compound  symmetry  theory  interband ε2 (3 eV)
orthorhombic NbSbRuFe  Pmmm  ML-r2SCAN  22